Neural-network predictions for real and hypothetical materials:

When MgPd6Zn (Fm-3m) is calculated with ML-DFT (r2SCAN), the transverse sound speed is 1.88 km/s.

When CaGdTiMoO6 (Pc) is calculated with ML-r2SCAN+U, the transverse sound speed is 3.80 km/s.

When MgBi2Te4 (R-3m) is calculated with ML-r2SCAN+rVV10, the transverse sound speed is 1.65 km/s.

We ran ML-r2SCAN+rVV10 on Mg5Y2Sr2Te7Se4 (P-1) and found that its transverse sound speed is 2.05 km/s.